Estimates only: a machine-learned model predicted what each named method would give, and no value below is a calculation or measurement. Some random noise has been added.

Here the segregation energy (minimum dopant energy over interface sites minus its energy within the semiconductor) for a single Al atom replacing Si at the interface of Si(111) with an overlayer of NiGa (remark: an idealized interface) is given by surrogate r2SCAN as -1.4 eV.
The defect-defect binding energy obtained with surrogate HSE06 for a single Br atom replacing Sb and a single Na interstitial in adjacent positions in the GaSb lattice (remark: all defects neutral) is 0.57 eV.
In surrogate r2SCAN, the interface segregation energy (referenced to the dopant inside the semiconductor, negative if the best interface site attracts it) associated with Ge on a host lattice site at the buried interface of PdCu3 (relaxed from COD 5910109)-covered Si(111) (remark: an idealized interface) is about 0.1 eV.
Going by surrogate r2SCAN, the segregation energy per atom (most stable interface position minus a position inside the semiconductor) for the Nb2Se/Si(001) interface with the Ru_i defect (remark: an idealized interface) should be -0.91 eV.
We report the surrogate HSE06 binding energy (separated minus paired, all defects neutral) for the Ru interstitial and As on the O sublattice side by side in hexagonal La2O3 as 3.1 eV.
For a system consisting of B-ended aluminium diboride-type NbB2(0001) covered first with a sheet density of 8.6e14 F atoms per cm² and then with Ru(0001) (remark: this method has passed no lab check, and failed one on pairs that react), the surrogate r2SCAN+rVV10 relaxed interfacial work of separation is 0.7 J/m2.
With the surrogate HSE06 functional, the full dissociation energy (cost of separating the cluster into a vacancy and individual dopants, all neutral) for the vacancy-dopant cluster In3BeV in silicon works out to about 6.26 eV.
Going by surrogate HSE06, the pairing energy (isolated neutral defects minus neutral pair, positive if bound) for Be on the Ti sublattice adjacent to Zr occupying one Ti site in TiO2 (I41/amd) should be about 0.4 eV.
Next is the nearest-neighbour configuration of the Ti interstitial and an extra Nb atom between lattice sites in InP, where surrogate HSE06 puts the binding energy (separated minus paired, all defects neutral) at 0.60 eV.
